Predictions of a model fitted to DFT for real and hypothetical materials

Ni5Sb3TeRh12Au (No. 99) by ML-r2SCAN meta-GGA → resistivity–mean free path product along the worst axis 31 ×10⁻¹⁶ Ω m²
BiPt2LaSb (No. 11) by ML-r2SCAN+rVV10 → resistivity–mean free path product along the worst axis 39 ×10⁻¹⁶ Ω m²
NbScP (No. 62) by ML-r2SCAN meta-GGA → resistivity–mean free path product along the worst axis 34 ×10⁻¹⁶ Ω m²
Rh14Pt14Ir7Mg3Hf5 (No. 8) by ML-r2SCAN meta-GGA → resistivity–mean free path product along the worst axis 24 ×10⁻¹⁶ Ω m²
Ni15OsIr2Zn2 (R-3m) by ML-r2SCAN meta-GGA → resistivity–mean free path product along the worst axis 14 ×10⁻¹⁶ Ω m²
Ba6Sr4Ca3Mg2 (C2/m) by ML-r2SCAN meta-GGA → resistivity–mean free path product along the worst axis 73 ×10⁻¹⁶ Ω m²
CuSn2Bi2 (C2/m) by ML-r2SCAN meta-GGA → resistivity–mean free path product along the worst axis 17 ×10⁻¹⁶ Ω m²
Mg8Pd2Rh (Pmm2) by ML-r2SCAN meta-GGA → resistivity–mean free path product along the worst axis 18 ×10⁻¹⁶ Ω m²
RuTa5Nb6 (No. 71) by ML-r2SCAN meta-GGA → resistivity–mean free path product along the worst axis 9 ×10⁻¹⁶ Ω m²
ZnAu2MgCa (No. 119) by ML-r2SCAN meta-GGA → resistivity–mean free path product along the worst axis 14 ×10⁻¹⁶ Ω m²
PdIr2RuLa8 (No. 10) by ML-r2SCAN meta-GGA → resistivity–mean free path product along the worst axis 32 ×10⁻¹⁶ Ω m²
AuRhNiZn2 (No. 12) by ML-r2SCAN meta-GGA → resistivity–mean free path product along the worst axis 17 ×10⁻¹⁶ Ω m²
In4HfO3 (No. 139) by ML-r2SCAN+rVV10 → resistivity–mean free path product along the worst axis 81 ×10⁻¹⁶ Ω m²
AgMnZr3Sr12 (No. 123) by ML-r2SCAN meta-GGA → resistivity–mean free path product along the worst axis 106 ×10⁻¹⁶ Ω m²
NiPdTe3 (No. 11) by ML-r2SCAN+rVV10 → resistivity–mean free path product along the worst axis 28 ×10⁻¹⁶ Ω m²
Au2WTa2Si3 (No. 72) by ML-r2SCAN meta-GGA → resistivity–mean free path product along the worst axis 38 ×10⁻¹⁶ Ω m²
Au4O (I4/m) by ML-r2SCAN meta-GGA → resistivity–mean free path product along the worst axis 31 ×10⁻¹⁶ Ω m²
V5NbSn2 (I4/mmm) by ML-r2SCAN meta-GGA → resistivity–mean free path product along the worst axis 30 ×10⁻¹⁶ Ω m²
CaTh4N4 (I4/m) by ML-r2SCAN meta-GGA → resistivity–mean free path product along the worst axis 24 ×10⁻¹⁶ Ω m²
Fe2GaZnGe (No. 6) by ML-r2SCAN meta-GGA → resistivity–mean free path product along the worst axis 49 ×10⁻¹⁶ Ω m²
Al8Ni4LaGe (No. 6) by ML-r2SCAN meta-GGA → resistivity–mean free path product along the worst axis 44 ×10⁻¹⁶ Ω m²
AlZn5 (No. 65) by ML-r2SCAN meta-GGA → resistivity–mean free path product along the worst axis 7 ×10⁻¹⁶ Ω m²
La8Al10Ge11Ru3 (No. 25) by ML-r2SCAN meta-GGA → resistivity–mean free path product along the worst axis 134 ×10⁻¹⁶ Ω m²
Cu3GaZn3Nb4 (No. 12) by ML-r2SCAN meta-GGA → resistivity–mean free path product along the worst axis 29 ×10⁻¹⁶ Ω m²